Predictions of a model fitted to DFT (not calculations)

We ran ML-HSE06, on the structure from r2SCAN+U on CaMgAs₂O₆ (P4₂/mcm) and found that its high-frequency relative permittivity is 3.04.
We ran ML-r²SCAN on Hf3TiSn4O12 (Pm) and found that its high-frequency relative permittivity is 5.52.